Estimated by a model fitted to DFT

film of Sc₃InN(100) on Mo₃Ge(100); ML-predicted r2SCAN+rVV10; work of separation: 2.94 J/m^2
film of W₅Si₃(101) on Ta₂N(11-2-1); ML-predicted r2SCAN+rVV10; work of separation: 4.6 J/m^2
film of K₂PtS₂(011) on CuRhO₂(11-20); ML-predicted r2SCAN+rVV10; work of separation: 1.07 J/m^2
film of In(110) on Mg₃NF₃(100); ML-predicted r2SCAN+rVV10 (remark: this method failed a lab check: work of separation); work of separation: 0.46 J/m^2
R-3c Fe2O3(01-12) on P3121 AlPO4(10-10); ML-predicted r2SCAN+rVV10; work of separation: 1.01 J/m^2
film of Pt₃Ge(101) on HgCdTe₂(001) [zincblende (100)]; ML-predicted r2SCAN+rVV10 (remark: this method failed a lab check: work of separation); work of separation: 1.03 J/m^2
film of NbPd₃(112) on cubic PbTiO₃(110); ML-predicted r2SCAN+rVV10 (remark: this method failed a lab check: work of separation); work of separation: 2.41 J/m^2
film of LaZn₅(10-10) on RbNdS₂(0001); ML-predicted r2SCAN+rVV10 (remark: this method failed a lab check: work of separation); work of separation: 0.38 J/m^2